Machine-learning estimates, not calculations

Within ML-estimated r2SCAN+rVV10, Pnma CoB(210) on Fm-3m Au(110) is found to have an ideal work of separation of 2.7 J m-2.
cubic FeCo (110)/tetragonal TaO2 (100) was studied in ML-estimated r2SCAN+rVV10, where its ideal work of separation equals 2.09 J m-2.
Within ML-estimated r2SCAN+rVV10, monoclinic In2Ge2O7 (010)/orthorhombic Ag3PS4 (010) is found to have an ideal work of separation of 0.6 J m-2.
cubic LuMg (111)/orthorhombic ZrSi (010) was studied in ML-estimated r2SCAN+rVV10, where its ideal work of separation equals 2.21 J m-2.
hexagonal WSe2 (0001)/cubic K2PtCl6 (111) was studied in ML-estimated r2SCAN+rVV10, where its ideal work of separation equals 0.28 J m-2.
the Sc (0001)–IrSi (011) (MnP structure) interface was studied in ML-estimated r2SCAN+rVV10 (remark: this method has passed no lab check, and failed one on pairs that react), where its ideal work of separation equals 4.59 J m-2.
rhombohedral Sb (0001)/hexagonal Nb5N6 (0001) was studied in ML-estimated r2SCAN+rVV10, where its ideal work of separation equals 1.55 J m-2.
P6/mmm SrPd5(0001) on F-43m AlP(110) was studied in ML-estimated r2SCAN+rVV10 (remark: this method failed a lab check: work of separation), where its ideal work of separation equals 2.55 J m-2.
I4/mmm In(001) on Pnma BaBr2(101) was studied in ML-estimated r2SCAN+rVV10 (remark: this method failed a lab check: work of separation), where its ideal work of separation equals 0.28 J m-2.
Within ML-estimated r2SCAN+rVV10, MAX-phase V2GaC (10-10)/cubic SrMg (110) is found to have an ideal work of separation of 1.45 J m-2.
Within ML-estimated r2SCAN+rVV10, R-3m HgIn(10-14) on P4/nmm HfSiS(001) is found to have an ideal work of separation of 0.49 J m-2.
Within ML-estimated r2SCAN+rVV10, rhombohedral Ti8C5 (0001)/cubic YIr2 (111) is found to have an ideal work of separation of 4.09 J m-2.
anti-ThCr2Si2-type Gd2BiO2 (103)/tetragonal InGaP2 (100) [zincblende (110)] was studied in ML-estimated r2SCAN+rVV10 (remark: this method failed a lab check: work of separation), where its ideal work of separation equals 0.89 J m-2.
P-6m2 GaSe(0001) on P63mc ZnS(10-10) was studied in ML-estimated r2SCAN+rVV10, where its ideal work of separation equals 0.26 J m-2.
Pm-3m PrB6(111) on Pm-3m LaMg(110) was studied in ML-estimated r2SCAN+rVV10, where its ideal work of separation equals 1.93 J m-2.
Within ML-estimated r2SCAN+rVV10, fcc Al (100)/cubic TiW (110) [bcc (110)] is found to have an ideal work of separation of 3.9 J m-2.
cubic ZrB12 (100)/rhombohedral Ga2O3 (01-12) was studied in ML-estimated r2SCAN+rVV10 (remark: this method failed a lab check: work of separation), where its ideal work of separation equals 2.93 J m-2.
Within ML-estimated r2SCAN+rVV10, tetragonal Ti2N (110)/cubic HfO2 (111) (remark: this method failed a lab check: work of separation) is found to have an ideal work of separation of 2.17 J m-2.
Within ML-estimated r2SCAN+rVV10, the Nb (110)–ZnO (10−10) (wurtzite structure) interface (remark: this method failed a lab check: a work of adhesion's change between two substrates) is found to have an ideal work of separation of 2.57 J m-2.
I4/m Ti5Se4(100) on P6/mmm SrAg5(11-21) was studied in ML-estimated r2SCAN+rVV10, where its ideal work of separation equals 1.03 J m-2.
Within ML-estimated r2SCAN+rVV10, rhombohedral Bi (01-12)/orthorhombic GeSe (100) (remark: this method failed a lab check: work of separation) is found to have an ideal work of separation of 0.38 J m-2.
rhombohedral BaGeF6 (01-12)/rhombohedral ZnCO3 (10-14) was studied in ML-estimated r2SCAN+rVV10, where its ideal work of separation equals 0.67 J m-2.
Within ML-estimated r2SCAN+rVV10, rhombohedral Bi4Se3 (0001)/orthorhombic Cu2GeTe3 (101) is found to have an ideal work of separation of 0.48 J m-2.
Within ML-estimated r2SCAN+rVV10, monoclinic Pd7Se2 (100)/rhombohedral Al2O3 (01-12) (remark: this method failed a lab check: work of separation) is found to have an ideal work of separation of 1.12 J m-2.
Within ML-estimated r2SCAN+rVV10, rhombohedral NaScO2 (10-14)/monoclinic LuNbO4 (110) is found to have an ideal work of separation of 1.1 J m-2.
hexagonal MgB2 (10-11)/orthorhombic SrSn (111) was studied in ML-estimated r2SCAN+rVV10, where its ideal work of separation equals 1.23 J m-2.
orthorhombic LaRh (010)/cubic VN (100) was studied in ML-estimated r2SCAN+rVV10, where its ideal work of separation equals 1.95 J m-2.
Within ML-estimated r2SCAN+rVV10, monoclinic LaTaO4 (001)/cubic ZnSe (110) is found to have an ideal work of separation of 0.86 J m-2.
trigonal Ge2As2Te5 (0001)/rhombohedral Al2O3 (0001) was studied in ML-estimated r2SCAN+rVV10, where its ideal work of separation equals 0.48 J m-2.
monoclinic NbAs2 (10-1)/monoclinic Nb6C5 (110) was studied in ML-estimated r2SCAN+rVV10, where its ideal work of separation equals 2.65 J m-2.
Within ML-estimated r2SCAN+rVV10, P63/mmc Hf(10-11) on C2/m Pt3Si(110) is found to have an ideal work of separation of 5.12 J m-2.
rock-salt HoS (100)/tetragonal Hf5Te4 (110) was studied in ML-estimated r2SCAN+rVV10, where its ideal work of separation equals 1.08 J m-2.